FeSi3 (space group Fmmm)
functional: ML-r2SCAN
estimated band gap: 0.00 eV

Cd4BiTe2 (space group #141)
functional: ML-r2SCAN+rVV10
plasma frequency: 2.60 eV

a-TiO2–Al2O3–HfO2 (60.6 mol% TiO2, 14.3 mol% Al2O3, 25.1 mol% HfO2)
functional: ML-r2SCAN+rVV10
remark: a learned potential made the glass
Young's modulus: 139 GPa

a-Ge8Te54S38 (at.%)
functional: ML-r2SCAN+rVV10
remark: a learned potential made the glass
Young's modulus: 17.5 GPa

Hf3Rh5 contact to AlGaAs2(001)
functional: ML-r2SCAN
interface energy: 0.92 J/m²

a-Si0.39La0.36Al0.25O0.68N0.68
functional: ML-r2SCAN
remark: a learned potential made the glass
static dielectric constant: 15.8

Fe3Ge (space group #194), (10-10) surface
functional: ML-r2SCAN
adsorption energy of CO by r2SCAN: -1.52 eV

BaYAgSe2Te (space group #15)
functional: ML-r2SCAN and r2SCAN+rVV10
static dielectric constant: 14.9